Crystal; Theory; Interface energy [J/m²]
Pt5Ga3/BeTe(110); ML-DFT-r2SCAN; 0.76
YRh on ZnTe(110); ML-DFT-r2SCAN; -0.30
PtPb4/Ge(110); ML-DFT-r2SCAN; 0.59
TiAl3/CdS(000-1); ML-DFT-r2SCAN; 0.26
PtSn4/Ga2AsP(001); ML-DFT-r2SCAN; 0.74
ScB2 on c-BN(110); ML-DFT-r2SCAN; 3.61
Hf5Sn3 on BAs(001); ML-DFT-r2SCAN; 0.45
Ti5Si3 on GaN(10-10); ML-DFT-r2SCAN; 0.93
TiPt3/GaAs(110); ML-DFT-r2SCAN; 0.76
V3Sb on BeTe(110); ML-DFT-r2SCAN; 1.22
MgIn/ZnO(0001); ML-DFT-r2SCAN; -3.75
CuAl2/Si(100), with segregated Te; ML-DFT-r2SCAN; 1.06
Zr2Pd/4H-SiC(000-1); ML-DFT-r2SCAN; 1.01
NbB2 on O-terminated diamond(001); ML-DFT-r2SCAN; -2.99
Ni on AlAs(001); ML-DFT-r2SCAN; 0.91
NbS/c-BN(001); ML-DFT-r2SCAN; 3.35